Learned estimates of DFT results for possibly hypothetical materials

Within ML-r2SCAN meta-GGA, the Zr2V3Rh(10-14) surface (space group R-3m, rhombohedral) is found to have a vacuum work function of 3.7 eV.
the In0.125Al0.6875Ga0.1875As/In0.25Al0.0625Ga0.6875As interface (substrate: AlAs0.25Sb0.75(001)) was studied in ML-HSE06+SOC (remark: this method failed a lab check), where its conduction band offset of the second layer with respect to the first layer equals -0.6 eV.